Machine-learning estimates, not calculations

At the estimated hybrid DFT (HSE06) level, carbon replacing oxygen paired with sodium replacing hafnium in baddeleyite-type HfO2 (remark: shallow levels aren't counted) shows a (+/3+) CTL above the VBM of 2.38 eV.
According to ML-hybrid DFT (HSE06), chlorine replacing sulfur paired with a sulfur-on-molybdenum antisite in 2H-MoS2 (remark: shallow levels aren't counted) has a (0/+) CTL above the VBM of 0.32 eV.
At the ML-estimated hybrid DFT (HSE06) level, interstitial F next to interstitial H in BN [F-43m] (remark: shallow levels aren't counted) shows a (0/+) CTL above the VBM of 0.28 eV.
According to estimated hybrid DFT (HSE06), iodine replacing oxygen paired with lutetium replacing silicon in quartz (SiO2) [No. 154] (remark: shallow levels aren't counted) has an acceptor ionization energy (−/0) of 7.01 eV.
At the ML-predicted hybrid DFT (HSE06) level, aluminum replacing tin paired with silicon replacing oxygen in rutile SnO2 [No. 136] (remark: shallow levels aren't counted) shows a (+/3+) CTL above the VBM of 2.05 eV.
At the ML-hybrid DFT (HSE06) level, an indium substitutional paired with a nitrogen substitutional in cubic C [No. 227] (remark: shallow levels aren't counted) shows a (0/+) CTL above the VBM of 0.41 eV.
At the surrogate hybrid DFT (HSE06) level, niobium replacing aluminum paired with vanadium at an interstitial site in wurtzite AlN (remark: shallow levels aren't counted) shows a (2−/−) CTL above the VBM of 5.57 eV.
According to surrogate hybrid DFT (HSE06), sulfur replacing phosphorus paired with sodium at an interstitial site in zincblende GaP (remark: shallow levels aren't counted) has a (0/2+) CTL above the VBM of 2.03 eV.